Estimated by a model fitted to DFT

Q: What does ML-predicted r²SCAN+rVV10 give for ZrGe₂(010) (Cmcm) on a ThNi₂(101̄1) (P6/mmm) substrate?
A: The work of separation is 3 J/m².

Task: estimate the ML-predicted r²SCAN+rVV10 result for Ge(111) (Fd3̄m) on an InN(101̄0) (P6₃mc) substrate.
Answer: work of separation 2.1 J/m²

Q: What does ML-predicted r²SCAN+rVV10 give for Ir₃Si₄(100) (Pnma) on a ScS(100) (Fm3̄m) substrate?
A: The work of separation is 1.9 J/m².

Task: estimate the ML-predicted r²SCAN+rVV10 result for P63/mcm Ta5N6(0001) on Pnma Ru4Si3(010).
Answer: work of separation 3.2 J/m²

Q: What does ML-predicted r²SCAN+rVV10 give for BaSrTi₂O₆(110) (I4mm) [perovskite (100)] on a Ba₂ZnO₃(001) (C2/c) substrate?
A: The work of separation is 1.9 J/m².

Q: What does ML-predicted r²SCAN+rVV10 give for SrPd₅(112̄1) (P6/mmm) on a LiPb(101̄1) (R3̄m) substrate?
A: The work of separation is 2.2 J/m².

Q: What does ML-predicted r²SCAN+rVV10 give for Ta₂Se(001) (P4/nmm) on an In(001) (I4/mmm) substrate?
A: The work of separation is 0.6 J/m².

Q: What does ML-predicted r²SCAN+rVV10 give for Au(100) (Fm3̄m) on a Hf₃Ge(100) (P4₂/n) substrate?
A: The work of separation is 4.1 J/m².

Task: estimate the ML-predicted r²SCAN+rVV10 result for ScAl₃C₃(0001) (P6₃/mmc) on a ZnO(0001)B (P6₃mc) substrate.
Answer: work of separation 3.7 J/m²

Task: estimate the ML-predicted r²SCAN+rVV10 result for NiSi(001) (Pnma) on a Ba₂BiSbO₆(112̄0) (R3̄) substrate (remark: this method failed a lab check: work of separation).
Answer: work of separation 2.2 J/m²

Q: What does ML-predicted r²SCAN+rVV10 give for RuO₂(100) (P4₂/mnm) on a Ta₂B(211) (I4/mcm) substrate?
A: The work of separation is 4.8 J/m².

Q: What does ML-predicted r²SCAN+rVV10 give for FePt(001) (P4/mmm) on a BaAgP(0001) (P6₃/mmc) substrate (remark: this method failed a lab check: work of separation)?
A: The work of separation is 0.8 J/m².